Surrogate-model predictions

With surrogate HSE06, we obtain for the Ga_{O}-Cr_{i} complex in sapphire (Al2O3) (remark: shallow levels aren't counted) a transition level above valence band (+5/+3) of 1.94 eV.
With estimated HSE06, we obtain for Ta hopping between interstitial positions in BAs (F-43m) (zinc-blende, 3+ charge state) a migration barrier of 2.56 eV.
With surrogate HSE06, we obtain for the Li_{i}-Li_{i} complex in monoclinic Ga2O3 a binding energy (positive if they attract) (Fermi level at mid-gap) of -0.19 eV.
Calculations on As migration by the interstitial mechanism in GaP (F-43m) (zinc-blende, charge +1) with ML-estimated r²SCAN yield a migration barrier of 0.7 eV.
Calculations on the Sc_{C}-V_{Si} complex in 4H-SiC (P6_3mc) with ML-predicted HSE06 (remark: shallow levels aren't counted) yield a transition level above valence band (+2/+1) of 0.16 eV.
With estimated HSE06, we obtain for Ag on Ge's site next to interstitial N in rutile GeO2 (P42/mnm) a binding energy (positive if they attract) (between neutral defects) of 3.26 eV.
With ML-predicted HSE06, we obtain for the Ca_{Hf}-Te_{O} complex in monoclinic HfO2 (P2_1/c) a binding energy (positive if they attract) (Ca_Hf(-2) + Te_O(+2) → Ca_Hf–Te_O(0)) of 1.89 eV.
Calculations on the B_{Si}-Y_{Si} complex in low quartz (SiO2) with surrogate HSE06 yield a binding energy (positive if they attract) (B_Si(-1) + Y_Si(0) → B_Si–Y_Si(-1)) of 1.46 eV.
With ML-predicted HSE06, we obtain for S migration by the vacancy mechanism in HfSiO4 (I41/amd) (zircon-type, on O's site, paired with a vacancy of O, charge -2) a migration barrier of 4.57 eV.
Calculations on Ta hopping between interstitial positions in ZnGaInO4 (P2/m) (ordered crystalline, 4+ charge state) with estimated r²SCAN yield a migration barrier of 1.38 eV.
With ML-estimated r²SCAN, we obtain for Nb hopping between interstitial positions in GaN (3+ charge state) a migration barrier of 1.64 eV.
With surrogate HSE06, we obtain for the Ge_{W}-C_{i} complex in 2H-WS2 (P6_3/mmc) (remark: shallow levels aren't counted) a transition level above valence band (0/-1) of 1.35 eV.
With estimated HSE06, we obtain for Sn on Si's site next to a vacancy of Si in beta-Si3N4 (P63/m) a binding energy (positive if they attract) (Sn_Si(0) + v_Si(-4) → Sn_Si–v_Si(-4)) of 0.65 eV.
With ML-estimated HSE06, we obtain for the Si_{As}-Te_{As} complex in GaAs a binding energy (positive if they attract) (Si_As(-1) + Te_As(+1) → Si_As–Te_As(0)) of 0.28 eV.
With ML-HSE06, we obtain for B on Zr's site next to Ti on Zr's site in ZrSiO4 (I41/amd) a binding energy (positive if they attract) (B_Zr(-1) + Ti_Zr(-2) → B_Zr–Ti_Zr(-3)) of -0.12 eV.
Calculations on diffusion of Zr-site Cd via Zr vacancies in ZrO2 (P2_1/c) (monoclinic, 6- charge state) with ML-estimated r²SCAN yield a migration barrier of 2.16 eV.
Calculations on P on Zn's site next to Ta on Zn's site in wurtzite ZnO (P63mc) with ML-HSE06 yield a binding energy (positive if they attract) (P_Zn(+3) + Ta_Zn(+2) → P_Zn–Ta_Zn(+5)) of -2.06 eV.
With ML-predicted r²SCAN, we obtain for Sn hopping between interstitial positions in ZnSe (4+ charge state) a migration barrier of 1.71 eV.
Calculations on Ba hopping between interstitial positions in BN (F-43m) (zinc-blende, 2+ charge state) with estimated r²SCAN yield a migration barrier of 2.45 eV.
With ML-r²SCAN, we obtain for F hopping between interstitial positions in Y2O3 (Ia-3) (bixbyite, 1+ charge state) a migration barrier of 2.08 eV.
With ML-HSE06, we obtain for the N_{O}-V_{Hf} complex in ordered Hf0.5Zr0.5O2 (Pc) (chemically ordered alloy) a binding energy (positive if they attract) (N_O(+3) + v_Hf(0) → N_O–v_Hf(+3)) of 5.52 eV.
With estimated HSE06, we obtain for the Ca_{Mg}-Zr_{Mg} complex in MgO a binding energy (positive if they attract) (Fermi level at the valence band's top) of -0.04 eV.
With estimated HSE06, we obtain for a vacancy of Si next to interstitial Mn in diamond cubic Si (Fd-3m) (remark: shallow levels aren't counted) a transition level above valence band (0/-1) of 0.89 eV.
With ML-r²SCAN, we obtain for Re hopping between interstitial positions in CaF2 (Fm-3m) (fluorite-type, 2+ charge state) a migration barrier of 2.51 eV.
Calculations on Ga on Ge's site next to interstitial O in diamond-cubic Ge (Fd-3m) with ML-predicted HSE06 yield a binding energy (positive if they attract) (Ga_Ge(-1) + O_i(0) → Ga_Ge–O_i(-1)) of 0.12 eV.
Calculations on the O_{As}-P_{In} complex in CuAu-I ordered In0.5Ga0.5As (chemically ordered alloy) with ML-HSE06 yield a binding energy (positive if they attract) (O_As(+1) + P_In(0) → O_As–P_In(+1)) of 1.02 eV.
With surrogate HSE06, we obtain for C on Be's site next to interstitial K in wurtzite BeO (P63mc) (remark: shallow levels aren't counted) a transition level above valence band (-2/-3) of 8.03 eV.
Calculations on the Ca_{Ti}-N_{O} complex in anatase TiO2 with ML-HSE06 yield a binding energy (positive if they attract) (Fermi level at mid-gap) of 1.26 eV.
With estimated HSE06, we obtain for Mn on Al's site next to interstitial Mn in wurtzite AlN (P63mc) a binding energy (positive if they attract) (between neutral defects) of 2.53 eV.
Calculations on the Cl_{O}-Cr_{i} complex in bixbyite In2O3 with estimated HSE06 yield a binding energy (positive if they attract) (Cl_O(+1) + Cr_i(+1) → Cl_O–Cr_i(+2)) of -0.48 eV.
With surrogate HSE06, we obtain for the Cl_{Te}-Ti_{Cd} complex in CdTe (remark: shallow levels aren't counted) a transition level above valence band (+3/+1) of 0.31 eV.
Calculations on the Be_{Al}-Na_{i} complex in rhombohedral AlLaO3 (R-3c) with estimated HSE06 yield a binding energy (positive if they attract) (Fermi level at mid-gap) of 0.59 eV.